Estimated by a model fitted to DFT

estimated r2SCAN+rVV10 run on bcc W (100) on top of Tm (0001) finished: work of separation = 3.93 J/m²
estimated r2SCAN+rVV10 run on P42/mnm TaO2(110) on P4/mmm FePt(101) finished: work of separation = 1.71 J/m²
estimated r2SCAN+rVV10 run on NdPt₂ (111) on top of ErMg (110) finished: work of separation = 2.93 J/m²
estimated r2SCAN+rVV10 run on cubic PbTiO₃ (100) on top of GaSb (100) finished: work of separation = 0.99 J/m²
estimated r2SCAN+rVV10 run on MgPd (110) on top of orthorhombic CsPbBr₃ (010) (remark: this method failed a lab check: work of separation) finished: work of separation = 0.82 J/m²
estimated r2SCAN+rVV10 run on Sn (100) on top of WN (101̄0) finished: work of separation = 0.8 J/m²
estimated r2SCAN+rVV10 run on SiTe₂ (101̄0) on top of GaSb (110) (remark: this method failed a lab check: work of separation) finished: work of separation = 0.46 J/m²
estimated r2SCAN+rVV10 run on Cu₂SnTe₃ (010) on top of ScSb (100) finished: work of separation = 0.45 J/m²
estimated r2SCAN+rVV10 run on Ce(001) on AlF3(01−12) (rhombohedral trifluoride structure) (remark: this method failed a lab check: a work of adhesion's change between two substrates) finished: work of separation = 1 J/m²
estimated r2SCAN+rVV10 run on In (101) on top of Rh₂P (111) finished: work of separation = 2.21 J/m²
estimated r2SCAN+rVV10 run on cubic La (111) on top of Ni₃S₂ (213̄1) finished: work of separation = 2.94 J/m²
estimated r2SCAN+rVV10 run on TiAl (001) on top of LaTe (100) finished: work of separation = 1.91 J/m²